ML-r²SCAN gives monoclinic La2RuSi [P21/m, no. 11] an E-modulus of 47.8 GPa.
ML-r²SCAN predicts that tetragonal LaYAg2Rh2 [I4/mmm, no. 139] has an E-modulus of 76 GPa.
ML-r²SCAN predicts that rhombohedral TaNi4 [R-3m, no. 166] has an E-modulus of 242 GPa.
ML-r²SCAN predicts that orthorhombic AcWIr4 [Cmcm, no. 63] has an E-modulus of 208 GPa.
ML-r²SCAN+rVV10 predicts that orthorhombic K4SrTa2S8 [Ibam, no. 72] has an E-modulus of 27.5 GPa.
ML-r²SCAN gives tetragonal ordered Hf0.2Ti0.8C [I4/mmm, no. 139] an E-modulus of 461 GPa.
ML-r²SCAN predicts that RaCuTeO6 [P312] has an E-modulus of 101 GPa.
ML-r²SCAN predicts that La8Ga9Sn3Rh16Au4 [P-4m2] has an E-modulus of 99 GPa.
ML-r²SCAN+U predicts that rhombohedral Sc2Mo3O12 [R-3, no. 148] has an E-modulus of 48.4 GPa.
ML-r²SCAN+rVV10 gives tetragonal LaMnInO4 [P4mm, no. 99] an E-modulus of 110 GPa.
ML-r²SCAN predicts that Th35N36 [P4/mmm] has an E-modulus of 218 GPa.
ML-r²SCAN+rVV10 predicts that monoclinic SrZnSb [C2/m, no. 12] has an E-modulus of 56 GPa.
ML-r²SCAN predicts that tetragonal BaMgC12 [P4/mmm, no. 123] has an E-modulus of 207 GPa.
ML-r²SCAN predicts that orthorhombic Rb2WO3(SeO3) [Pnma, no. 62] has an E-modulus of 42.0 GPa.
ML-r²SCAN predicts that monoclinic CsPrP4O12 [P21/c, no. 14] has an E-modulus of 71 GPa.
ML-r²SCAN gives tetragonal Hf5IrAl2 [I4/mcm, no. 140] an E-modulus of 136 GPa.